Ho2O2Se(0001) [P-3m1] on top of LaAsTe(101) [Pnma] by ML-r2SCAN+rVV10 (remark: this method failed a lab check) → interfacial work of separation 0.61 J/m2
Ta2C(01-11) [P-3m1] on top of PbCl2(001) [Pnma], coincidence cell 3 by ML-r2SCAN+rVV10 (remark: this method failed a lab check) → interfacial work of separation 1.04 J/m2
Fm-3m HfB12(100) on Im-3m W(110) by ML-r2SCAN+rVV10 (remark: this method failed a lab check) → interfacial work of separation 5.21 J/m2
Hf5Si3(10-10) [P6_3/mcm] on top of V3B2(110) [P4/mbm] by ML-r2SCAN+rVV10 (remark: this method failed a lab check) → interfacial work of separation 4.95 J/m2
V2B3(010) [Cmcm] on top of Hf2S(0001) [P6_3/mmc] by ML-r2SCAN+rVV10 (remark: this method failed a lab check) → interfacial work of separation 4.54 J/m2
Au(100) [Fm-3m] on top of CuGaSe2(110) [I-42d] by ML-r2SCAN+rVV10 (remark: this method failed a lab check) → interfacial work of separation 1.09 J/m2
Pm-3m SrHg(100) on I41/amd SrCu2O2(100) by ML-r2SCAN+rVV10 (remark: this method failed a lab check) → interfacial work of separation 1.45 J/m2
Fm-3m TiN(100) on I41/amd HfGeO4(100) by ML-r2SCAN+rVV10 (remark: this method failed a lab check) → interfacial work of separation 1.25 J/m2